Machine-learning estimates, not calculations

According to ML-predicted HSE06, Sn occupying one Si site directly beside the Li_Si substitutional defect in α-quartz SiO2 (remark: shallow levels aren't counted) has a transition level above valence band (-2/-3) of 4.32 eV.
At the ML-HSE06 level, H at an interstitial site immediately neighbouring substitutional Ti on the Hf site in o-HfO2 (Pca21) (remark: shallow levels aren't counted) shows a transition level above valence band (+2/+1) of 0.44 eV.
According to ML-predicted HSE06, Ca on Al's site next to Na on Al's site in wurtzite AlN (remark: shallow levels aren't counted) has a -1/-2 level relative to the VBM of 1.74 eV.
According to ML-predicted HSE06, a Si vacancy beside Co in place of one Si atom in silicon (remark: shallow levels aren't counted) has a -1/-2 ionization level above the VBM of 1.09 eV.
According to estimated HSE06, the nearest-neighbour pair of a single Ag atom replacing Al and an extra H atom between lattice sites in α-Al2O3 (R-3c) (remark: shallow levels aren't counted) has a transition level for +1/0 relative to the VBM of 0.88 eV.
At the ML-HSE06 level, the In_Hf-V_O complex in HfZrO4 (Pc) (an ordered alloy) (remark: shallow levels aren't counted) shows a transition level above valence band (-1/-2) of 5.18 eV.
At the estimated HSE06 level, Si on C's site next to a vacancy of Si in 4H-SiC (remark: shallow levels aren't counted) shows a +1/0 charge-state transition energy above the VBM of 0.86 eV.
At the surrogate HSE06 level, Ba on Zr's site next to Ge on Zr's site in monoclinic ZrO2 (remark: shallow levels aren't counted) shows a +1/0 level, VBM-referenced of 0.65 eV.